These calculated values have been blurred a little, so none is exact.

Approximate r2SCAN | gold containing dissolved aluminum at 700 kelvin | solute segregation energy at the strongest trapping site | -0.3 eV
When diffusion of zinc-site nickel via zinc vacancies in zinc-blende ZnS (-2 charge state, unpaired electrons: 2) is treated with approximate HSE06, the 3D migration energy barrier Em is 1.59 eV.
Density functional theory with approximate PBE0 puts the transition level (-1/+1) above Ev for the (Ge_Ga + O_i) complex in β-gallium(III) oxide (No. 12) at about 2.55 eV.
Method: approximate HSE06; property: highest transition-state energy among solute hops; structure: N migration by the vacancy mechanism in Al2O3 (C2/m, θ-phase, on O's site, paired with a vacancy of O, charge -1) (remark: At the highest saddle the closed shell isn't the lowest electronic state); value: about 4.1 eV.
This section concerns zinc occupying germanium or silicon sites at the interface of silicon grown on (001)-oriented Si0.75Ge0.25 (2D concentration of 0.83×10¹⁴ atoms per cm²) (remark: the alloy is an ordered stand-in), whose interface segregation energy E_seg with respect to bulk Si in approximate r2SCAN is about -0.21 eV.
For a system consisting of the VS2/monolayer BiOBr contact (remark: this method failed a lab check: a barrier's change between two contacts, against spectra), the approximate r2SCAN+rVV10 with HSE06 band edges Schottky barrier height for holes is about 2.54 eV.
In the case of the (Mo_In + Zn_In) complex in bixbyite indium(III) oxide, the double donor level (+1/+2) above Ev from approximate HSE06 is 1.92 eV.
